Within ML-r2SCAN+rVV10 with HSE06 band edges, Ce on Ge's site in SrGe3S4 (space group Pm) (in the growth that favours it most) (remark: further charges may be stable) is found to have a formation energy with Fermi level in mid gap of 1.66 eV.
In0.4375Ga0.5625As0.9375Sb0.0625/AlP0.375Sb0.625 on GaAs0.4375P0.5625(001) was studied in ML-HSE06+SOC (remark: this method failed a lab check), where its hole barrier from the first layer into the second equals -0.01 eV.
ClOs3 (space group C222) was studied in ML-DFT (r2SCAN), where its bulk modulus equals 91 GPa.
Within ML-DFT (r2SCAN), Tl-doped Ti at 850 K is found to have a free energy of segregation to grain boundaries of -0.33 eV.